Estimated by a model fitted to DFT

According to ML-HSE06, the complex formed by vanadium at an interstitial site and a barium-for-hafnium substitution in baddeleyite-type hafnium(IV) oxide has a pair binding energy (Ba_Hf^{-2} + vanadium_i^{+2} → (Ba_Hf-vanadium_i)^{0}, positive means attraction) of 1.41 eV.